Estimates, from a fitted model

compound | ML-estimated thermal conductivity [W m⁻¹ K⁻¹]
Br₁₀Ce₂Ge = 0.57
VNiBO5 = 4.8
Ag₂I₃Rb [Pnma] = 0.16
Ba₄Te₁₀Zr₃ = 0.50
ZnSiN₂Gd₀.₀₀₀₄Yb₀.₀₁₉₆O₀.₀₃ = 14
Ca₄DyLa₃S₁₀ = 1.1
AuCsO₂ = 2.2
Eu₀.₄Ba₀.₆O = 1.6
I₂NaTl = 0.37
OSbY = 17
YMg₀.₁SbPd₀.₉ = 4.8
Gd₂GeO₅ = 2.8
Ba2SiI2O3 = 1.5
PtSe₆Ta₂ [C2/m] = 5.4
In₃Se₆Yb = 0.9
iridium tetraiodide = 1.3
DySe2Tl [Pnma] = 1.0
LuNa₃Nb₆O₂₄S₂ = 1.6
LiY₀.₈₆Er₀.₁₄F₄ = 4.5
As₇Ce₂Ni₁₂ = 2.9
ZnSnP0.36As1.64 = 2.5
Al₅La₃O₁₂ = 6.8
AsB₂Co₅ = 12
Mn₃Si₁.₆Ge₀.₄Te₆ [P3̄1c] = 1.3
Ba₂F₂H₄Pt = 2.0
CoP₃Pd₃ = 12
H₄Lu₆O₁₁ = 3.1
Cd₂Si = 7.4
AgGaSe₃Zn = 0.9
KLuGa2Mo2O11 = 2.1
GdNiSb = 2.5
Cl₃RbZn = 0.72